Calculated results with some random noise added

With approximate HSE06, we obtain for a complex of carbon at an oxygen site and a Li_i interstitial in monoclinic HfO2 in P21/c an energy gain upon C_O(-1) + Li_i(+1) → C_O–Li_i(0) of 1.06 eV.